compound & space group & case & functional & remark & result \\
\hline
Mn2Co4SbAs & P4/mmm & interstitial antimony (Sb_i) diffusion, path: the easiest & ML-r2SCAN on a learned potential's paths & - & activation energy for migration 0.81 eV \\
indium arsenide/MgTe0.25Se0.75 interface, coherently strained to (110)-oriented GaSb & - & - & ML-HSE06 + SOC & this method failed a lab check & valence band offset of the first layer with respect to the second layer 1.25 eV \\
Mn3CuN & Pm-3m & - & ML-r²SCAN & - & formation energy per atom -0.33 eV atom⁻¹ \\
YBi2TlO6 & R3 & - & ML-r²SCAN & - & formation energy per atom -1.76 eV atom⁻¹ \\
CuZn (110) on top of B-type pentoxide-type niobium pentoxide (100) & - & - & ML-r2SCAN+rVV10 with HSE06 band edges & - & electron barrier height 0.33 eV \\
thallium (0001) on top of Sr-terminated orthorhombic perovskite-type strontium hafnate (101) & - & - & ML-r2SCAN+rVV10 with HSE06 band edges & - & electron barrier height 2.74 eV \\
non-crystalline InGeSe (atomic ratio In:Ge:Se = 12:18:70) & - & - & ML-r2SCAN+rVV10 & a learned potential made the glass & formation energy per atom (E_form) -0.26 eV atom⁻¹ \\
niobium (110) on top of B-type pentoxide-type tantalum pentoxide (110) & - & - & ML-r2SCAN+rVV10 with HSE06 band edges & - & electron barrier height 0.73 eV \\